Sr2Ir5Si4 [Fmmm], (011) surface; ML-RPBE; adsorption energy of CO by RPBE -2.19 eV
Hf5YN6 [P-3m1], (10-10) surface; ML-r²SCAN; adsorption energy of H by r2SCAN -1.09 eV
(101) Ru2CeAs2 surface [No. 139]; ML-RPBE; adsorption energy of O by RPBE -0.69 eV
LaCa2C3 [Immm], (010) surface; ML-r²SCAN; adsorption energy of H by r2SCAN -0.73 eV
(001) Sn2Tc3 surface [No. 62]; ML-BEEF-vdW, on RPBE's structures; adsorption energy of O by BEEF-vdW -0.47 eV
RhAl3Si4 [Pm], (011) surface; ML-r²SCAN; adsorption energy of N by r2SCAN -1.00 eV
(01-15) Ga2ZnCa4 surface [No. 166]; ML-RPBE; adsorption energy of OOH by RPBE 1.46 eV
Mg2Ag5Cd5 [C2/m], (100) surface; ML-RPBE; adsorption energy of CO by RPBE -0.05 eV
(100) NiTbSi surface [No. 109]; an ML model of the study of adsorption in HSE06+D4 (starting from r²SCAN's structures); adsorption energy of OH by HSE06+D4 -2.08 eV
WAu4 [I4/m], (121) surface; ML-RPBE; adsorption energy of OH by RPBE -0.29 eV
(11-23) Hf7Mg2O16 surface [No. 148]; ML-r²SCAN; adsorption energy of H by r2SCAN 1.05 eV
VCo4Ga5 [P4/mmm], (100) surface; an ML model of the study of adsorption in HSE06 (starting from r²SCAN's structures); adsorption energy of CO by HSE06 -2.25 eV
Li3SnN [Pm-3m], (211) surface; ML-RPBE; adsorption energy of H by RPBE -0.44 eV
PtTe [R-3m], (0001) surface; an ML model of the study of adsorption in HSE06+D4 (starting from r²SCAN's structures); adsorption energy of CO by HSE06+D4 -0.13 eV
(112) Y2Cu2Pa surface [No. 129]; an ML model of the study of adsorption in HSE06 (starting from r²SCAN's structures); adsorption energy of O by HSE06 -3.27 eV
YbPt3 [Pm-3m], (111) surface; ML-RPBE; adsorption energy of OH by RPBE 0.01 eV
Zr3BiSe2 [I4mm], (110) surface; ML-RPBE; adsorption energy of OH by RPBE -1.43 eV
(001) RuRhP surface [No. 129]; ML-RPBE; adsorption energy of H by RPBE -0.29 eV
Ag2MgSnSe4 [I-4], (100) surface; an ML model of the study of adsorption in HSE06 (starting from r²SCAN+rVV10's structures); adsorption energy of O by HSE06 1.31 eV
(110) SnCdCuAgS4 surface [No. 82]; ML-r²SCAN; adsorption energy of H by r2SCAN 0.09 eV
(10-11) Ga3PtHf2 surface [No. 166]; an ML model of the study of adsorption in HSE06 (starting from r²SCAN's structures); adsorption energy of H by HSE06 -0.55 eV
Cs2LiNbSe4 [Fddd], (111) surface; an ML model of the study of adsorption in HSE06+D4 (starting from r²SCAN+rVV10's structures); adsorption energy of CO by HSE06+D4 -0.29 eV
(110) Be3Ta2Sc3B4 surface [No. 47]; an ML model of the study of adsorption in HSE06 (starting from r²SCAN's structures); adsorption energy of OH by HSE06 -2.48 eV
ErCrO4 [I41/amd], (100) surface; ML-RPBE; adsorption energy of H2O by RPBE -0.56 eV